Surrogate-model predictions

When the nearest-neighbour configuration of a single K interstitial and Y on the Hf sublattice in monoclinic HfO2 in P21/c is calculated with ML-predicted HSE06, the binding energy for Y_Hf(-1) + K_i(+1) → Y_Hf–K_i(0) is 0.35 eV.
When Sn at a site normally held by Si in the first coordination shell of C occupying one N site in β-Si3N4 is calculated with estimated HSE06, the pair binding energy (C_N(+1) + Sn_Si(0) → C_N–Sn_Si(+1)) is 0.32 eV.
We ran surrogate HSE06 on the Cu-on-Ga substitution in the first coordination shell of a single Ca atom replacing Ga in wurtzite GaN and found that its association energy for Ca_Ga(-1) + Cu_Ga(0) → Ca_Ga–Cu_Ga(-1) is 0.37 eV.
When Ga substituting for Zr directly beside O substituting for Hf in Hf0.5Zr0.5O2 in hafnia's polar orthorhombic form, with Hf and Zr in alternate (001) planes is calculated with ML-estimated HSE06, the binding energy (positive if they attract) (between neutral defects) is 1.15 eV.
We ran ML-HSE06 on Sc on Al's site next to interstitial Be in wurtzite AlN and found that its reaction energy gain for Sc_Al(0) + Be_i(+2) → Sc_Al–Be_i(+2) is 0.36 eV.
We ran surrogate HSE06 on the nearest-neighbour configuration of a single Ga atom replacing P and the Mn_In substitutional defect in zinc-blende InP and found that its Fermi-level-dependent binding energy at the valence band's top is 0.94 eV.
When P on the S sublattice paired with Cl substituting for S at nearest-neighbour distance in tungstenite (WS2) in P63/mmc is calculated with ML-estimated HSE06, the reaction energy gain for Cl_S(+1) + P_S(-1) → Cl_S–P_S(0) is 0.56 eV.
We ran ML-HSE06 on Be on Mg's site next to interstitial vanadium (V, which isn't a vacancy) in MgO in Fm-3m and found that its binding energy (positive if they attract) (Be_Mg(0) + vanadium_i(0) → Be_Mg–vanadium_i(0)) is 1.57 eV.
We ran estimated HSE06 on an extra Ga atom between lattice sites in the first coordination shell of one Y atom in place of a host Ga atom in CuAu-I ordered InGaAs2 (an ordered alloy) and found that its pair binding energy for a Fermi level at mid-gap is 0.25 eV.
When germanium in place of one zirconium atom next to tungsten replacing a zirconium atom in baddeleyite (ZrO2) is calculated with surrogate HSE06, the binding energy for E_F pinned at the conduction band's bottom is -0.25 eV.
When As on O's site next to Ga on O's site in quartz-type GeO2 is calculated with ML-HSE06, the energy lowering upon pairing, As_O(+1) + Ga_O(+1) → As_O–Ga_O(+2) is 2.66 eV.
We ran ML-HSE06 on As on Si's site next to N on C's site in 3C-SiC and found that its binding energy of the neutral pair is 0.39 eV.